Machine-learning estimates, not calculations

| formula | symmetry | system | method | result |
|---|---|---|---|---|
| beta-Si3N4 | P63/m | I on N's site next to In on Si's site | surrogate HSE06 hybrid DFT | pair binding energy (E<sub>F</sub> at the VBM, energy released on pairing) 1.17 eV |
| rhombohedral LaAlO3 | R-3c | Ge on Al's site next to W on Al's site | ML-HSE06 hybrid DFT | pair binding energy (Ge<sub>Al</sub><sup>×</sup> + W<sub>Al</sub><sup>×</sup> → (Ge<sub>Al</sub>–W<sub>Al</sub>)<sup>×</sup>, energy released on pairing) 0.22 eV |
| diamond cubic Si | Fd-3m | interstitial Cl next to interstitial Co | ML-predicted HSE06 hybrid DFT | pair binding energy (E<sub>F</sub> at the VBM, energy released on pairing) 0.01 eV |
| zinc-blende GaSb | F-43m | Ca on Ga's site next to Ca on Ga's site | surrogate HSE06 hybrid DFT | pair binding energy (E<sub>F</sub> at the VBM, energy released on pairing) -0.1 eV |
| wurtzite ZnO | P63mc | C on O's site next to a vacancy of Zn | ML-predicted HSE06 hybrid DFT | pair binding energy (C<sub>O</sub><sup>••</sup> + Va<sub>Zn</sub><sup>×</sup> → (C<sub>O</sub>–Va<sub>Zn</sub>)<sup>••</sup>, energy released on pairing) 5.16 eV |
| cubic yttria | - | Ca incorporated on the Y sublattice paired with Fe incorporated on the Y sublattice | ML-estimated HSE06 hybrid DFT | pair binding energy (neutral pair from neutral constituents, energy released on pairing) 0.85 eV |
| zinc blende ZnSe | F-43m | Be incorporated on the Zn sublattice paired with Zr incorporated on the Zn sublattice | ML-estimated HSE06 hybrid DFT | pair binding energy (Be<sub>Zn</sub><sup>×</sup> + Zr<sub>Zn</sub><sup>••</sup> → (Be<sub>Zn</sub>–Zr<sub>Zn</sub>)<sup>••</sup>, energy released on pairing) 0.12 eV |
| cubic scandia | - | F incorporated on the O sublattice paired with Ga incorporated on the O sublattice | ML-estimated HSE06 hybrid DFT | pair binding energy (F<sub>O</sub><sup>•</sup> + Ga<sub>O</sub>′ → (F<sub>O</sub>–Ga<sub>O</sub>)<sup>×</sup>, energy released on pairing) 0.74 eV |
| 4H-SiC | P63mc | Cl on C's site next to S on C's site | ML-estimated HSE06 hybrid DFT | pair binding energy (Cl<sub>C</sub>′ + S<sub>C</sub><sup>×</sup> → (Cl<sub>C</sub>–S<sub>C</sub>)′, energy released on pairing) 0.51 eV |
| BN | F-43m | Ca on B's site next to Cl on N's site | surrogate HSE06 hybrid DFT | pair binding energy (Ca<sub>B</sub><sup>×</sup> + Cl<sub>N</sub><sup>••</sup> → (Ca<sub>B</sub>–Cl<sub>N</sub>)<sup>••</sup>, energy released on pairing) 1.24 eV |
| HZO | Pc | C incorporated on the O sublattice paired with the F interstitial, modeled as an ordered alloy | ML-predicted HSE06 hybrid DFT | pair binding energy (Fermi level at the host's own trapped hole's level, energy released on pairing) -1.8 eV |
| alpha-aluminum oxide | - | Ge incorporated on the Al sublattice paired with the Mn interstitial | surrogate HSE06 hybrid DFT | pair binding energy (Ge<sub>Al</sub><sup>•</sup> + Mn<sub>i</sub><sup>×</sup> → (Ge<sub>Al</sub>–Mn<sub>i</sub>)<sup>•</sup>, energy released on pairing) 0.66 eV |
| monoclinic zirconium dioxide | P2<sub>1</sub>/c | C incorporated on the O sublattice paired with Cu incorporated on the Zr sublattice | estimated HSE06 hybrid DFT | pair binding energy (C<sub>O</sub><sup>••••••</sup> + Cu<sub>Zr</sub>′ → (C<sub>O</sub>–Cu<sub>Zr</sub>)<sup>•••••</sup>, energy released on pairing) 3.01 eV |
| diamond-cubic germanium | Fd-3m | substitutional As impurity paired with a substitutional La impurity | ML-predicted HSE06 hybrid DFT | pair binding energy (E<sub>F</sub> at the CBM, energy released on pairing) 0.86 eV |
| wurtzite beryllia | P6<sub>3</sub>mc | In incorporated on the Be sublattice paired with P incorporated on the Be sublattice | ML-estimated HSE06 hybrid DFT | pair binding energy (In<sub>Be</sub><sup>•</sup> + P<sub>Be</sub>′ → (In<sub>Be</sub>–P<sub>Be</sub>)<sup>×</sup>, energy released on pairing) 1.54 eV |
| monoclinic HfO2 | P21/c | Ca on Hf's site next to Ca on Hf's site | estimated HSE06 hybrid DFT | pair binding energy (neutral pair from neutral constituents, energy released on pairing) 0.58 eV |